Crystal  Space group  Theory  Result
tetragonal YPt5Al2  I4/mmm  ML-r²SCAN  vibrational free energy at 100 K 24.8 meV/atom
triclinic RbAgThSe3  P1  ML-HSE  predicted lowest direct bandgap including spin-orbit interaction 2.66 eV
Ag3Ta3O6(BO3)2  P-62m  ML-r²SCAN  n-type DOS effective mass 0.68 m_e
monoclinic YSnAs6Au8  Cm  ML-r²SCAN  ρ0λ product 29.0 ×10⁻¹⁶ Ω m²
monoclinic Li3(SO3)(OH)  P21/m  ML-r²SCAN+rVV10  minimum lattice thermal conductivity 1.41 W/(m K)
triclinic C26H31N3O6  P1  ML-r²SCAN with spin–orbit coupling  spin-splitting energy ΔE (CB) 0.0 meV
Fddd RuAl2(001) on P312 SrGeTeO6(0001)  -  ML-r²SCAN+rVV10  shortest nearest-neighbor distance across the interface 2.12 angstrom
triclinic MgAl2VO6  P1  ML-r²SCAN+U  maximum on-site magnetic moment 0.77 μ_B
cubic MgPtCu  F-43m  ML-r²SCAN  vibrational free energy at 1000 K -405 meV/atom
Zn2Rh3Bi  P-3m1  ML-r²SCAN  interband ε2 at 2 eV 21.3
triclinic CaCo3(CO3)4  P1  ML-r²SCAN+U  Curie–Weiss θ -9 K
CaIn2O4  Fd-3m  ML-r²SCAN  polaron binding energy for holes 289 meV